Surrogate-model predictions

NiGe(011)–TiAl(101) interface by ML-r2SCAN+rVV10 (remark: this method has passed no lab check, and failed one on pairs that react) => work of separation 2.6 J/m²
film of LaPd₃(111) on CaPtF₆(01-12) by ML-r2SCAN+rVV10 (remark: this method failed a lab check: work of separation) => work of separation 2 J/m²
P-62m Pd2Si(0001) on R-3m Y2C(0001) by ML-r2SCAN+rVV10 => work of separation 3.7 J/m²
film of Ag(110) on YbSi₂(11-20) by ML-r2SCAN+rVV10 => work of separation 1.7 J/m²
film of Zr₃O(11-23) on SrSe(100) by ML-r2SCAN+rVV10 (remark: this method failed a lab check: work of separation) => work of separation 1 J/m²
P63/mmc Ru(0001) on Pnma Sr3SiO(100) by ML-r2SCAN+rVV10 (remark: this method failed a lab check: work of separation) => work of separation 2 J/m²
P63/mmc C(0001) on Pm-3m LaZn(110) by ML-r2SCAN+rVV10 => work of separation 0.9 J/m²
film of Nb(110) on Nb₃Ge(110) by ML-r2SCAN+rVV10 => work of separation 4.2 J/m²